Machine-learning estimates, not calculations

Formula & Functional & Remark & Result \\
\hline
R-3m AgInO2(01-12) on P21/c ZrO2(11-1) & surrogate r2SCAN+rVV10 & - & interface separation energy 1.5 J/m2 \\
film of Pm3̄m YbHg(111) on Pm3̄m PrB₆(111) & surrogate r2SCAN+rVV10 & - & interface separation energy 1.6 J/m2 \\
film of P6₃/mmc NiSb(101̄1) on P4̄m2 InGaAs₂(100) [zincblende (110)] & surrogate r2SCAN+rVV10 & this method failed a lab check: work of separation & interface separation energy 1.4 J/m2 \\
film of Pm3̄n Mo₃Si(100) on Im3̄m Nb(100) & surrogate r2SCAN+rVV10 & - & interface separation energy 4.7 J/m2 \\
I4/m Ga2Te5(121) on I4/mcm SrS2(001) & surrogate r2SCAN+rVV10 & - & interface separation energy 0.5 J/m2 \\
film of Pm3̄m TiRu(110) on I4/mcm CoSn₂(100) & surrogate r2SCAN+rVV10 & - & interface separation energy 2.6 J/m2 \\
film of Pm3̄m TmAu(110) on Fm3̄m Li₂S(111) & surrogate r2SCAN+rVV10 & this method failed a lab check: work of separation & interface separation energy 0.8 J/m2 \\
film of I4₁/amd BaCu₂O₂(001) on I4/mmm Rb₂HgO₂(001) & surrogate r2SCAN+rVV10 & - & interface separation energy 1 J/m2 \\
film of P6̄m2 LiPd(0001) on I4/mcm Mo₅Ge₃(100) & surrogate r2SCAN+rVV10 & - & interface separation energy 2.5 J/m2 \\
film of Pnma Co₂Si(100) on Fm3̄m Ag(110) & surrogate r2SCAN+rVV10 & - & interface separation energy 2.6 J/m2 \\
film of Pm3̄m ZrRu(110) on R3̄m Pt₃Te₄(0001) & surrogate r2SCAN+rVV10 & - & interface separation energy 2.1 J/m2 \\
Ni(001) on top of BaF₂(111) & surrogate r2SCAN+rVV10 & this method failed a lab check: a work of adhesion's change between two substrates & work of interfacial separation per unit area 0.7 J/m2 \\
film of I4̄3d Cu₁₅Si₄(110) on Fm3̄m Pd(110) & surrogate r2SCAN+rVV10 & - & interface separation energy 4.2 J/m2 \\
film of P4/nmm TmOI(001) on R3̄m RbNdS₂(101̄4) & surrogate r2SCAN+rVV10 & - & interface separation energy 0.3 J/m2 \\
Fm-3m Au(100) on Cc Cu2SiS3(010) & surrogate r2SCAN+rVV10 & this method failed a lab check: work of separation & interface separation energy 1.1 J/m2 \\
film of P4₃2₁2 Cu₂S(101) on P4/nmm AgLaOS(001) & surrogate r2SCAN+rVV10 & - & interface separation energy 1.2 J/m2 \\
film of Fm3̄m TiN(100) on Fm3̄m Co₂MnAl(100) & surrogate r2SCAN+rVV10 & - & interface separation energy 3 J/m2 \\
film of Pnma MoGe₂(101) on P3̄1m PbSb₂O₆(101̄2) & surrogate r2SCAN+rVV10 & this method failed a lab check: work of separation & interface separation energy 1.9 J/m2 \\
P21/m HfTe3(001) on P-3m1 La2O2Se(01-11) & surrogate r2SCAN+rVV10 & this method failed a lab check: work of separation & interface separation energy 0.6 J/m2 \\
R-3m PtCoO2(0001) on R-3m Y2C(10-14) & surrogate r2SCAN+rVV10 & - & interface separation energy 4.9 J/m2 \\
film of I4̄ Zr₃Te(110) on F4̄3m ZnS(100) & surrogate r2SCAN+rVV10 & this method failed a lab check: work of separation & interface separation energy 3.2 J/m2 \\
CuZn(110) on top of V-ended V₃Si(111) & surrogate r2SCAN+rVV10 & this method has passed no lab check, and failed one on pairs that react & work of interfacial separation per unit area 3.6 J/m2 \\
film of I4₁/amd Sn(110) on P6₃/m Ti₃Se₄(101̄0) & surrogate r2SCAN+rVV10 & - & interface separation energy 1.2 J/m2 \\
film of Fm3̄m LaSb(100) on Pm3̄m PrCd(111) & surrogate r2SCAN+rVV10 & - & interface separation energy 1.3 J/m2 \\